compound	method	remark	φBn [eV]
VH2 on GaAs(110)	ML-r2SCAN with HSE06 band edges	this method failed a lab check	0.4
Nb6C5 on ZnO(10-10)	ML-r2SCAN with HSE06 band edges	this method failed a lab check	-0.1
HfRh3/4H-SiC (0001) metal-semiconductor junction	ML-r2SCAN with HSE06 band edges	this method failed a lab check	1.4
C49-TiSi2/H-terminated diamond (001) metal-semiconductor junction	ML-r2SCAN with HSE06 band edges	this method failed a lab check	4.8
Pd/H-terminated diamond (001) metal-semiconductor junction	ML-r2SCAN with HSE06 band edges	this method failed a lab check	4.9
Rh3Se8/SiGe (001) metal-semiconductor junction	ML-r2SCAN with HSE06 band edges	this method failed a lab check	0.5
PtSi/GaN (0001) metal-semiconductor junction	ML-r2SCAN with HSE06 band edges	this method failed a lab check	1.1
RhAs/AlGaN2 (10-10) metal-semiconductor junction	ML-r2SCAN with HSE06 band edges	this method failed a lab check	2.0
Ti4P3/In2AsP (110) metal-semiconductor junction	ML-r2SCAN with HSE06 band edges	this method failed a lab check	-0.1
TiIr on GaAs(001)	ML-r2SCAN with HSE06 band edges	this method failed a lab check	0.5
Zr2Pd on Ge(111)	ML-r2SCAN with HSE06 band edges	this method failed a lab check	0.5
NiSi/c-BN (110) metal-semiconductor junction	ML-r2SCAN with HSE06 band edges	this method failed a lab check	2.8